Predictions of a model fitted to DFT for possibly hypothetical materials (not simulated directly):

zircon-type hafnium orthosilicate, Si-on-Hf antisite defect | ML-r2SCAN meta-GGA (remark: further charges may be stable) | transition level above valence band (0/-1) 5.19 eV
Fe2Cd3AlNb3O15 (space group No. 9) | ML-HSE06 hybrid DFT | predicted band gap 3.46 eV
K3AgSe13 (space group P2/c) | ML-r2SCAN+rVV10 | hole mass 1.59 m_e
GeTe7Se8O32 (space group No. 1), N-on-Se substitution | ML-DD-RSH-CAM (remark: further charges may be stable) | transition level above valence band (0/-1) 2.23 eV
SnRuLa (space group No. 189) | ML-r2SCAN, from the Fermi surface | mean plasma frequency 2.37 eV
Cu4TiTe4 (space group I-42m) | ML-HSEsol | predicted band gap 1.58 eV
Fd-3m LiZn(111) on Pbam Bi2Al4O9(001) | ML-r2SCAN+rVV10 with HSE06 band edges (remark: this method failed a lab check) | electron barrier 1.02 eV
V3Ti3SiP2(10-10) surface (space group No. 189) | ML-r2SCAN meta-GGA | work function 3.93 eV
R-3 La4Ti3O12(10-14) on C2/m As2Te3(001) | ML-r2SCAN+rVV10 with HSE06 band edges | valence offset (film less substrate) -2.39 eV
Na2S (space group Fm-3m) | ML-r2SCAN+rVV10 (remark: without LO-TO splitting) | highest zone-center phonon 225 cm⁻¹
amorphous Ge34As6S35Te25 | ML-r2SCAN meta-GGA (remark: a learned potential made the glass) | static dielectric constant 13.8
YMg6ScN6 (space group P63/mmc) | ML-r2SCAN meta-GGA | electron effective mass 0.46 electron masses